Within ML-HSE06 + spin-orbit coupling, the Ga₀.₃₁₂₅In₀.₆₈₇₅As/ZnTe heterojunction on In₀.₃₇₅Al₀.₆₂₅As(001) (remark: this method failed a lab check) is found to have a valence-band offset (first layer minus the second layer) of -0.1 eV.
the GaN (0001)/Sc₂Pt interface was studied in ML-r²SCAN with HSE06 band edges (remark: this method failed a lab check), where its φBn equals 0.7 eV.
B and Co on each other's sites in TaCoB₄ (Pbam) (charge: 0) was studied in ML-r2SCAN, where its swap energy ΔE_swap for two nearby atoms equals 3.4 eV.
Si₀.₇₂La₀.₁₆Ti₀.₁₂O₁.₄N₀.₃₅ glass was studied in ML-r2SCAN (remark: a learned potential made the glass), where its predicted electronic band gap taking tail states into account equals 2.4 eV.
Hf₃ZrC₄ (R3̄m) was studied in ML-r2SCAN, where its ħω_p equals 3.4 eV.
Within ML-r²SCAN with HSE06's shift, ZrO₂-P₂O₅-TiO₂-HfO₂ glass (molar ratio 45.8:11.7:23.5:19) (remark: a learned potential made the glass; this method failed a lab check) is found to have a predicted optical band gap Eg from the Tauc plot of 4.5 eV.
Within ML-r2SCAN, ZrO₂ with a SrTl overlayer (remark: a learned potential made the glass) is found to have an unrelaxed work of separation of 2.3 J/m^2.
Within ML-r2SCAN, a neutral Al vacancy defect in AlWO₄ (P2₁/c) (μ_Al at the Al-rich limit) is found to have a defect formation enthalpy ΔHf of 6.1 eV.
Pb(111) on KCl(110) (rock salt structure) was studied in ML-r²SCAN+rVV10 (remark: this method failed a lab check), where its ideal work of separation equals 0.2 J/m^2.
the Ag₀.₅Na₀.₅TaO₃/NaSbO₃ heterojunction on KNbO₃(001) was studied in an ML model of a dielectric-dependent hybrid + spin-orbit coupling (remark: this method failed a lab check), where its conduction-band offset (second layer minus the first layer) equals -1.6 eV.
The (001) surface of Tl2VF4 (I4/mmm) was studied in ML-r2SCAN, where its VBM depth below vacuum equals 2.6 eV.
Within ML-r2SCAN, Mg₂Ni₄Ga₅ (Fmmm) is found to have a formation energy of -0.3 eV atom⁻¹.
Li on Te's site in Zn8Cd12Te5S15 (Pmna) was studied in ML-r²SCAN+rVV10 with HSE06 band edges (remark: further charges may be stable), where its acceptor ionization energy (0/1−) equals 1.3 eV.
lead oxalate (I4₁md) was studied in ML-r²SCAN+rVV10, where its formation energy equals -1.3 eV atom⁻¹.
Within an ML model of the study of adsorption in HSE06 (starting from r²SCAN's structures), the (011̄2) surface plane of Ba₃Ni₂C₆ (R3̄m) is found to have a hydrogen adsorption energy calculated with the HSE06 hybrid functional of -0.3 eV.
Within ML-r²SCAN+rVV10, the (021) surface of SrCdGe2Sn4O12 (Pmmm) is found to have a VBM depth below vacuum of 5.3 eV.
Within an ML model of a dielectric-dependent hybrid + spin-orbit coupling, Ba0.5Pb0.5HfO3/BaTiO3 on PbHfO3(001) (remark: this method failed a lab check) is found to have a conduction-band offset (second layer minus the first layer) of -1.4 eV.
the YF₃ (111)–Na (110) interface was studied in ML-r²SCAN+rVV10 with HSE06 band edges, where its φBn equals 2.4 eV.
C₂₀H₁₃IO₂Se (P1̄) was studied in ML-r²SCAN+rVV10, where its electron effective mass m* equals 6 m_e.
Within ML-r²SCAN with HSE06 band edges, the GaAs (100)/MoIr₃ interface (remark: this method failed a lab check) is found to have a φBn of 0.6 eV.
Within ML-r²SCAN with HSE06's shift, Si₀.₄₆B₀.₂₉Ba₀.₂₅O₁.₂₉N₀.₂₁ glass (remark: a learned potential made the glass; this method failed a lab check) is found to have a predicted optical band gap Eg from the Tauc plot of 5.6 eV.
Within ML-r2SCAN, ErAuAl₄Si₂ (P6₃/mmc) is found to have a bulk modulus of 99 GPa.
Within ML-r2SCAN, the Au impurity in Ti at T = 650 K is found to have a ΔG_seg (bulk → GB) of -0.3 eV.
Within ML-r2SCAN, BaRaGe₂O₆ (P6₃mc) is found to have an electronic dielectric permittivity εel (r2SCAN meta-GGA) of 3.3.